# Approximate values from a learned model (not first-principles results)

ML-r²SCAN run on TiAl2 in contact with AlN(10-10) finished: areal energy density of the interface = 2.13 J m⁻²
ML-r²SCAN run on AuAl2 in contact with AlGaN2(0001) finished: areal energy density of the interface = 1.07 J m⁻²
ML-r²SCAN run on Zr3Si2 in contact with SiGe(001) finished: areal energy density of the interface = 0.78 J m⁻²
ML-r²SCAN run on Ca5Ge3 in contact with Si(110), with segregated Zr finished: areal energy density of the interface = 0.18 J m⁻²
ML-r²SCAN run on NbNi3 on 4H-SiC(000-1) finished: areal energy density of the interface = 1.54 J m⁻²
ML-r²SCAN run on ZrGa2 in contact with Si(001), with segregated W finished: areal energy density of the interface = 1.00 J m⁻²
ML-r²SCAN run on PdPb2 on GaAs(110) finished: areal energy density of the interface = 0.69 J m⁻²
ML-r²SCAN run on BaGe6 in contact with Si(001) finished: areal energy density of the interface = 0.24 J m⁻²
ML-r²SCAN run on Lu3Si5 in contact with In2AsP(001) finished: areal energy density of the interface = 0.09 J m⁻²
ML-r²SCAN run on VPt3 on Cd2SeTe(001) finished: areal energy density of the interface = 0.91 J m⁻²
ML-r²SCAN run on TiCr2 in contact with ZnO(0001) finished: areal energy density of the interface = -2.73 J m⁻²
ML-r²SCAN run on VH2 in contact with AlGaN2(0001) finished: areal energy density of the interface = 0.49 J m⁻²
ML-r²SCAN run on MoAl5 in contact with diamond(001) finished: areal energy density of the interface = 3.70 J m⁻²
ML-r²SCAN run on ErSi on O-terminated diamond(111) finished: areal energy density of the interface = -5.92 J m⁻²
ML-r²SCAN run on Mo in contact with GaN(000-1) finished: areal energy density of the interface = 1.54 J m⁻²
ML-r²SCAN run on La3Se4 in contact with Ge(110) finished: areal energy density of the interface = 0.80 J m⁻²
ML-r²SCAN run on ZrSi in contact with CdSe(0001) finished: areal energy density of the interface = -0.19 J m⁻²
ML-r²SCAN run on ZrPd3 in contact with α-Ga2O3(0001) finished: areal energy density of the interface = 0.06 J m⁻²
ML-r²SCAN run on La3Sn7 in contact with ZnS(110) finished: areal energy density of the interface = -0.41 J m⁻²
ML-r²SCAN run on CrSi on CdS(0001) finished: areal energy density of the interface = 1.36 J m⁻²
ML-r²SCAN run on RhSn in contact with BAs(001) finished: areal energy density of the interface = 0.81 J m⁻²
ML-r²SCAN run on Ni2P in contact with InAlAs2(110) finished: areal energy density of the interface = 0.89 J m⁻²
ML-r²SCAN run on Ti5Ge3 in contact with Si(001) finished: areal energy density of the interface = 0.71 J m⁻²
ML-r²SCAN run on TiAl2 on CdSe(0001) finished: areal energy density of the interface = 0.46 J m⁻²
ML-r²SCAN run on Be5Au on Si(110) finished: areal energy density of the interface = 0.93 J m⁻²
ML-r²SCAN run on PdGa5 on Si(111) finished: areal energy density of the interface = 0.50 J m⁻²
ML-r²SCAN run on CuGa2 in contact with GaN(000-1) finished: areal energy density of the interface = 1.00 J m⁻²
ML-r²SCAN run on RuAl in contact with Si(001), with segregated Zn finished: areal energy density of the interface = 0.31 J m⁻²
ML-r²SCAN run on YGa6 in contact with AlSb(001) finished: areal energy density of the interface = 0.09 J m⁻²
ML-r²SCAN run on LaPt2 in contact with c-BN(110) finished: areal energy density of the interface = 3.32 J m⁻²
ML-r²SCAN run on ZrMo2 in contact with O-terminated diamond(001) finished: areal energy density of the interface = -4.32 J m⁻²
ML-r²SCAN run on Cu2As in contact with CdS(10-10) finished: areal energy density of the interface = 0.47 J m⁻²